Surrogate-model predictions

Formula & Symmetry & Case & Method & Remark & Result \\
\hline
3C-silicon carbide & F$\bar{4}$3m & silver substitutional on carbon neighboring a chlorine substitutional on silicon (Ag$_{\mathrm{C}}$–Cl$_{\mathrm{Si}}$) & ML-predicted HSE06 & - & complex binding energy (isolated defects minus complex) for Ag$_{\mathrm{C}}^{3-}$ + Cl$_{\mathrm{Si}}^{+}$ ⇌ (Ag$_{\mathrm{C}}$-Cl$_{\mathrm{Si}}$)$^{2-}$ 3.74 eV \\
aluminum arsenide (AlAs) & - & carbon substitutional on arsenic neighboring a vanadium interstitial & estimated HSE06 & shallow levels aren't counted & charge-state transition level (0/+) referenced to the VBM 1.13 eV \\
sinoite (disilicon dinitride oxide) & - & niobium substitutional on silicon neighboring a vanadium interstitial & estimated HSE06 & - & complex binding energy (isolated defects minus complex) for Fermi energy at the valence band edge -1.37 eV \\
zinc-blende CdTe & F-43m & Al on Cd's site next to interstitial H & ML-estimated HSE06 & - & complex binding energy (isolated defects minus complex) for Fermi energy at the valence band edge -0.21 eV \\
baddeleyite-type hafnium oxide & - & phosphorus substitutional on oxygen neighboring a tantalum substitutional on hafnium (P$_{\mathrm{O}}$–Ta$_{\mathrm{Hf}}$) & ML-predicted HSE06 & - & complex binding energy (isolated defects minus complex) for P$_{\mathrm{O}}^{7+}$ + Ta$_{\mathrm{Hf}}^{+}$ ⇌ (P$_{\mathrm{O}}$-Ta$_{\mathrm{Hf}}$)$^{8+}$ -1.36 eV \\
zircon (ZrSiO$_4$) & - & fluorine substitutional on oxygen neighboring a lanthanum substitutional on zirconium (F$_{\mathrm{O}}$–La$_{\mathrm{Zr}}$) & ML-predicted HSE06 & - & complex binding energy (isolated defects minus complex) for Fermi energy at the valence band edge 0.21 eV \\
gallium phosphide (GaP) & - & hafnium substitutional on gallium neighboring a silicon substitutional on gallium (Hf$_{\mathrm{Ga}}$–Si$_{\mathrm{Ga}}$) & ML-HSE06 & - & complex binding energy (isolated defects minus complex) for Hf$_{\mathrm{Ga}}^{+}$ + Si$_{\mathrm{Ga}}^{+}$ ⇌ (Hf$_{\mathrm{Ga}}$-Si$_{\mathrm{Ga}}$)$^{2+}$ -0.31 eV \\
ZrO2 & P42/nmc & Ru migration by the interstitial mechanism, tetragonal, charge +2 & surrogate r2SCAN & - & migration barrier 2.75 eV \\
α-quartz SiO2 & P3221 & Lu on Si's site next to interstitial vanadium (V, which isn't a vacancy) & ML-HSE06 & - & complex binding energy (isolated defects minus complex) for Lu$_{\mathrm{Si}}^{0}$ + vanadium$_{\mathrm{i}}^{2+}$ ⇌ (Lu$_{\mathrm{Si}}$-vanadium$_{\mathrm{i}}$)$^{2+}$ 1.45 eV \\
2H-molybdenum disulfide & - & copper substitutional on molybdenum neighboring a nitrogen interstitial (Cu$_{\mathrm{Mo}}$–N$_{\mathrm{i}}$) & ML-estimated HSE06 & shallow levels aren't counted & charge-state transition level (-/0) referenced to the VBM 0.47 eV \\
monoclinic HZO (HfZrO$_4$) & Pc & titanium substitutional on zirconium neighboring an yttrium substitutional on zirconium (Ti$_{\mathrm{Zr}}$–Y$_{\mathrm{Zr}}$), ordered alloy & surrogate HSE06 & shallow levels aren't counted & charge-state transition level (3-/2-) referenced to the VBM 5.32 eV \\
silicon (Si) & - & substitutional selenium neighboring a hydrogen interstitial (Se$_{\mathrm{Si}}$–H$_{\mathrm{i}}$) & ML-predicted HSE06 & shallow levels aren't counted & charge-state transition level (0/+) referenced to the VBM 1.04 eV \\
h-boron nitride & - & barium substitutional on boron neighboring a beryllium substitutional on boron (Ba$_{\mathrm{B}}$–Be$_{\mathrm{B}}$) & estimated HSE06 & - & complex binding energy (isolated defects minus complex) for Fermi energy at the conduction band edge -0.72 eV \\
rhombohedral lanthanum aluminate & R$\bar{3}$c & gallium substitutional on lanthanum neighboring a molybdenum substitutional on lanthanum (Ga$_{\mathrm{La}}$–Mo$_{\mathrm{La}}$) & ML-predicted HSE06 & - & complex binding energy (isolated defects minus complex) for Ga$_{\mathrm{La}}^{0}$ + Mo$_{\mathrm{La}}^{2+}$ ⇌ (Ga$_{\mathrm{La}}$-Mo$_{\mathrm{La}}$)$^{2+}$ 0.36 eV \\
θ-alumina & - & silicon substitutional on aluminum neighboring a tantalum substitutional on aluminum (Si$_{\mathrm{Al}}$–Ta$_{\mathrm{Al}}$) & ML-predicted HSE06 & shallow levels aren't counted & charge-state transition level (2-/-) referenced to the VBM 6.56 eV \\
β-silicon nitride & P6$_3$/m & germanium substitutional on silicon neighboring a zirconium substitutional on silicon (Ge$_{\mathrm{Si}}$–Zr$_{\mathrm{Si}}$) & ML-HSE06 & - & complex binding energy (isolated defects minus complex) for Ge$_{\mathrm{Si}}^{0}$ + Zr$_{\mathrm{Si}}^{0}$ ⇌ (Ge$_{\mathrm{Si}}$-Zr$_{\mathrm{Si}}$)$^{0}$ -0.05 eV \\
tetragonal rutile tin dioxide & - & boron substitutional on tin neighboring a silicon substitutional on tin (B$_{\mathrm{Sn}}$–Si$_{\mathrm{Sn}}$) & estimated HSE06 & - & complex binding energy (isolated defects minus complex) for Fermi energy at the conduction band edge 0.25 eV \\
diamond-cubic Ge & Fd-3m & Co on Ge's site next to Pd on Ge's site & ML-HSE06 & - & complex binding energy (isolated defects minus complex) for Co$_{\mathrm{Ge}}^{0}$ + Pd$_{\mathrm{Ge}}^{+}$ ⇌ (Co$_{\mathrm{Ge}}$-Pd$_{\mathrm{Ge}}$)$^{+}$ 0.78 eV \\
wurtzite GaN & P63mc & La on Ga's site next to Li on Ga's site & ML-estimated HSE06 & shallow levels aren't counted & charge-state transition level (-/0) referenced to the VBM 0.9 eV \\
bixbyite yttrium oxide & - & magnesium substitutional on yttrium neighboring a scandium substitutional on yttrium (Mg$_{\mathrm{Y}}$–Sc$_{\mathrm{Y}}$) & ML-predicted HSE06 & - & complex binding energy (isolated defects minus complex) for Mg$_{\mathrm{Y}}^{-}$ + Sc$_{\mathrm{Y}}^{-}$ ⇌ (Mg$_{\mathrm{Y}}$-Sc$_{\mathrm{Y}}$)$^{2-}$ -0.13 eV \\
zinc oxide (ZnO) & - & sodium substitutional on zinc neighboring a potassium interstitial (Na$_{\mathrm{Zn}}$–K$_{\mathrm{i}}$) & surrogate HSE06 & - & complex binding energy (isolated defects minus complex) for Fermi energy at the valence band edge 0.69 eV \\
cubic carbon (C) & Fd$\bar{3}$m & substitutional silicon neighboring a manganese interstitial (Si$_{\mathrm{C}}$–Mn$_{\mathrm{i}}$) & ML-HSE06 & shallow levels aren't counted & charge-state transition level (+/2+) referenced to the VBM 1.77 eV \\
zincblende SiGe & - & arsenic substitutional on germanium neighboring a sulfur substitutional on silicon (As$_{\mathrm{Ge}}$–S$_{\mathrm{Si}}$), ordered alloy & ML-predicted HSE06 & - & complex binding energy (isolated defects minus complex) for As$_{\mathrm{Ge}}^{+}$ + S$_{\mathrm{Si}}^{0}$ + e⁻ ⇌ (As$_{\mathrm{Ge}}$-S$_{\mathrm{Si}}$)$^{0}$ 0.96 eV \\
CuAu-I ordered InGaAs$_2$ & P$\bar{4}$m2 & manganese substitutional on indium neighboring a sulfur substitutional on arsenic (Mn$_{\mathrm{In}}$–S$_{\mathrm{As}}$), ordered alloy & ML-estimated HSE06 & - & complex binding energy (isolated defects minus complex) for neutral pair from neutral constituents 0.97 eV \\
anatase titanium dioxide & I4$_1$/amd & nickel substitutional on titanium neighboring a tin substitutional on titanium (Ni$_{\mathrm{Ti}}$–Sn$_{\mathrm{Ti}}$) & ML-estimated HSE06 & - & complex binding energy (isolated defects minus complex) for neutral pair from neutral constituents 0.08 eV \\
antiferrodistortive strontium titanate & - & beryllium substitutional on strontium neighboring a carbon substitutional on titanium (Be$_{\mathrm{Sr}}$–C$_{\mathrm{Ti}}$) & ML-predicted HSE06 & shallow levels aren't counted & charge-state transition level (3-/0) referenced to the VBM 3.39 eV \\
YF3 & Pnma & Au migration by the interstitial mechanism, orthorhombic, charge +1 & surrogate r2SCAN & - & migration barrier 1.28 eV \\
magnesium oxide (MgO) & - & vacancy-mediated silver diffusion on the magnesium sublattice, charge state -3 & estimated r2SCAN & - & migration barrier 1.9 eV \\
rocksalt tantalum carbide & - & vacancy-mediated strontium diffusion on the tantalum sublattice & estimated r2SCAN & - & migration barrier 4.58 eV \\
gallium arsenide (GaAs) & - & barium substitutional on gallium neighboring an arsenic monovacancy (Ba$_{\mathrm{Ga}}$–V$_{\mathrm{As}}$) & surrogate HSE06 & shallow levels aren't counted & charge-state transition level (2-/0) referenced to the VBM 1.12 eV \\
InGaZnO$_{4}$ & P2/m, No. 10 & complex of a substitutional boron impurity at the zinc site and a vacant gallium site, an ordered alloy & ML-HSE06 & - & complex binding energy (isolated defects minus complex) for B$_{\mathrm{Zn}}^{+}$ + V$_{\mathrm{Ga}}^{2-}$ ⇌ (B$_{\mathrm{Zn}}$-V$_{\mathrm{Ga}}$)$^{-}$ 1.27 eV \\
zincblende zinc sulfide & - & tantalum interstitial migration, charge state 0 & ML-predicted HSE06 & - & migration barrier 1.19 eV \\